Output of a DFT surrogate (not calculations):

ML-HSE06 + SOC gives the GaAs₁₋ₓSbₓ (x = 0.375)/InAs₁₋ₓPₓ (x = 0.8125) heterojunction (substrate: ZnSe₀.₇₅Te₀.₂₅(110)) (remark: this method failed a lab check) an electron barrier from the first layer into the second of -0.20 eV.

ML-DFT-PBEsol gives lanthanum strontium scandium oxide (La₂SrSc₁₀O₁₉) (C2) a static permittivity of 22.8.

ML-vdW-DF-cx gives YBi3Te6 (R-3c) a predicted band gap of 0.77 eV.

ML-r2SCAN+rVV10 predicts that the (101̄) surface plane of barium digermanide (BaGe₂) (P2₁/c) has a surface energy of 0.62 J/m².